Properties predicted by machine learning (not calculations):

ML-r²SCAN+rVV10 run on C3Cl6PtAtN2S [P2_1/c] finished: estimated direct gap E_g,dir with spin-orbit coupling included = 1.43 eV
ML-r2SCAN meta-GGA run on Ca6Ge2Pd3Au2 [I4/mmm] finished: cohesive energy including spin-orbit coupling = 3.78 eV atom⁻¹
ML-r²SCAN shifted to the HSE06 gap run on Rb3Hg2NiF9 [P-3m1] finished: Abbe number (ν_d) = 33.4
ML-r2SCAN meta-GGA run on Rb2HfO3 [Cmcm] finished: cohesive energy including spin-orbit coupling = 5.37 eV atom⁻¹